# Values estimated by a neural network for possibly hypothetical materials

ML-r²SCAN run on orthorhombic intermetallic Ba4MgNi3W (Pmm2, No. 25) finished: elastic constant (C44) = 9.5 GPa
ML-r²SCAN run on tetragonal intermetallic Mg16Sc6Cu5Rh (P4/nmm, No. 129) finished: resistivity times mean free path = 20.9 ×10⁻¹⁶ Ω m²